Output of a DFT surrogate for known or invented materials (not first-principles results)

When Sc4CoPdCu2 (space group R-3m) is calculated with ML-r2SCAN meta-GGA, the absorptive part of the interband relative permittivity at 3 eV is 7.8. When Fe(110) on LaPO4(001) (monazite structure) is calculated with ML-r²SCAN+rVV10 (remark: this method failed a lab check), the adhesion energy Wad (capped at twice the metal's surface energy) is 1.04 J/m^2. When ordered In0.5Al0.5Br2 (space group Amm2) is calculated with ML-r²SCAN with spin–orbit coupling, the energy separation of the spin-split valence bands is 6.56 meV. We ran ML-r2SCAN meta-GGA on MgGa2ZrN4 (space group Pc) and found that its net spin moment is 0.000 Bohr magnetons per atom.